Surrogate-model predictions for materials that may not exist:

Calculations on I4/mcm Co2B(110) on Pm-3m Ni3Ge(111) with ML-r2SCAN+rVV10 (remark: this method failed a lab check) yield an ideal work of separation (W_sep) of 4.31 J/m².

With ML-r2SCAN+rVV10, we obtain for tetragonal InGaP2(001) [zincblende (100)] grown on orthorhombic SnS2(001) (remark: this method failed a lab check) an ideal work of separation (W_sep) of 0.51 J/m².

With ML-r2SCAN+rVV10, we obtain for tetragonal PaAs2(001) grown on cubic V(110) (remark: this method failed a lab check) an ideal work of separation (W_sep) of 3.61 J/m².

With ML-r2SCAN+rVV10, we obtain for cubic RuAl(100) grown on cubic Si(100), fit 2 (remark: this method failed a lab check) an ideal work of separation (W_sep) of 5.73 J/m².

Calculations on orthorhombic RuAl2(001) grown on hexagonal Er(0001) with ML-r2SCAN+rVV10 (remark: this method failed a lab check) yield an ideal work of separation (W_sep) of 3.32 J/m².

With ML-r2SCAN+rVV10, we obtain for P63/mmc Tm(0001) on Pm-3m ScPt3(110) (remark: this method failed a lab check) an ideal work of separation (W_sep) of 5.14 J/m².

With ML-r2SCAN+rVV10, we obtain for trigonal PtSe2(0001) grown on orthorhombic ZrO2(110), fit 3 (remark: this method failed a lab check) an ideal work of separation (W_sep) of 0.52 J/m².

With ML-r2SCAN+rVV10, we obtain for tetragonal BiOI(001) grown on monoclinic V2Se9(110) (remark: this method failed a lab check) an ideal work of separation (W_sep) of 0.14 J/m².

With ML-r2SCAN+rVV10, we obtain for Pnma YScO3(100) on P63/mmc BN(0001) (remark: this method failed a lab check) an ideal work of separation (W_sep) of 0.40 J/m².

Calculations on R-3c LaAlO3(10-14) on Cmc21 Bi2SiO5(100) with ML-r2SCAN+rVV10 (remark: this method failed a lab check) yield an ideal work of separation (W_sep) of 2.39 J/m².

Calculations on hexagonal WN(0001) grown on cubic BeSe(110) with ML-r2SCAN+rVV10 (remark: this method failed a lab check) yield an ideal work of separation (W_sep) of 2.22 J/m².

With ML-r2SCAN+rVV10, we obtain for orthorhombic NdBO3(011) grown on monoclinic LuTaO4(010) (remark: this method failed a lab check) an ideal work of separation (W_sep) of 0.93 J/m².